| Crystal | Space group | Case | Functional | Remark | Transition level above valence band (0/-1) [eV] |
|---|---|---|---|---|---|
| cubic Mg3N2 | - | Ni_Mg defect | ML-HSE06 hybrid DFT | further charges may be stable | 2.24 |
| LuYO2(O2) | Cm, monoclinic | N_O defect | ML-HSE06 hybrid DFT | further charges may be stable | 2.67 |
| Ba2CeAg2Se5 | C2/m, monoclinic | Na_Ba defect | ML-r2SCAN with HSE06 band edges | further charges may be stable | 0.11 |
| ZnZrP2 | I-42d, tetragonal | Fe_Zn defect | ML-r2SCAN with HSE06 band edges | further charges may be stable | 1.35 |
| Be2SnSiP4 | I-4, tetragonal | V_Be defect | ML-HSE06 hybrid DFT | further charges may be stable | 0.64 |
| LiNb3O8 | Cmcm, orthorhombic | N_O defect | ML-HSE06 hybrid DFT | further charges may be stable | 1.52 |
| Co2ZnGeSe4 | Pmn21, orthorhombic | Cr_Ge defect | ML-HSE06 hybrid DFT | further charges may be stable | 0.89 |
| GaSiP | Imm2, orthorhombic | substitutional vanadium impurity at the Ga site | ML-r2SCAN with HSE06 band edges | further charges may be stable | 1.36 |
| In3GaO6 | Ia-3 | Ni on Ga's site | ML-HSE06 hybrid DFT | further charges may be stable | 1.36 |
| MnN2Br2 | C2/m, monoclinic | N_i defect | ML-r2SCAN with HSE06 band edges | further charges may be stable | 2.41 |
| Ba2ZrPtSi2O10 | P-1 | Ni on Zr's site | ML-r2SCAN with HSE06 band edges | further charges may be stable | 1.02 |
| B1 MgO | - | B_Mg defect | ML-r2SCAN meta-GGA | further charges may be stable | 6.10 |
| K2PdSe2 | Immm | Pd on K's site | ML-r2SCAN with HSE06 band edges | further charges may be stable | 1.15 |
| CaSb2O6 | P-31m, trigonal | Sb_i defect | ML-r2SCAN with HSE06 band edges | further charges may be stable | 4.47 |
| celsian-type BaAl2Ge2O8 | - | Ga_Ge defect | ML-HSE06 hybrid DFT | further charges may be stable | 1.49 |
| Ag2CdGeTe2S2 | C2 | Ge vacancy | ML-r2SCAN+rVV10 with HSE06 band edges | further charges may be stable | 0.85 |
| MgGaF5 | C2221, orthorhombic | O_F defect | ML-HSE06 hybrid DFT | further charges may be stable | 4.34 |
| Hf2N2S | P-3m1, trigonal | F_S defect | ML-r2SCAN with HSE06 band edges | further charges may be stable | 2.07 |
| NaMg3Bi7S14 | C2/m, monoclinic | As_S defect | ML-r2SCAN with HSE06 band edges | further charges may be stable | 0.31 |
| ZnSiAsP | I212121 | Al on Si's site | ML-r2SCAN with HSE06 band edges | further charges may be stable | 0.03 |
| Na4Y3SbTe8 | R-3m, rhombohedral | Sn_Sb defect | ML-r2SCAN+rVV10 with HSE06 band edges | further charges may be stable | 0.34 |
| InP | F-43m, cubic | In_P defect | ML-r2SCAN with HSE06 band edges | further charges may be stable | 0.99 |
| InSe | P63/mmc | Se vacancy | ML-HSE06 hybrid DFT | further charges may be stable | 1.21 |
| NaBH4 | P42/nmc, tetragonal | Sr_Na defect | ML-HSE06 hybrid DFT | further charges may be stable | 7.35 |
| HgCdBe3Se5 | C2221, orthorhombic | Cd_Se defect | ML-HSE06 hybrid DFT | further charges may be stable | 2.19 |
| HgBaTeSe | I212121, orthorhombic | V_Ba defect | ML-HSE06 hybrid DFT | further charges may be stable | 0.34 |
| Zn2GeSiP4 | I-4 | Li on Zn's site | ML-r2SCAN with HSE06 band edges | further charges may be stable | 0.02 |
| BaGa2Si2O8 | C2/c | Ga on Si's site | ML-HSE06 hybrid DFT | further charges may be stable | 1.32 |
| AgGaSiS4 | I-4, tetragonal | Ge_Ga defect | ML-DD-RSH-CAM | further charges may be stable | 2.76 |
| KBePO4 | Pna21, orthorhombic | C_O defect | ML-DD-RSH-CAM | further charges may be stable | 6.49 |
| La3CuSnSe7 | P63, hexagonal | Al_Sn defect | ML-HSE06 hybrid DFT | further charges may be stable | 0.12 |
| Sr3W2O9 | C2/c, monoclinic | Nb_W defect | ML-DD-RSH-CAM | further charges may be stable | 1.87 |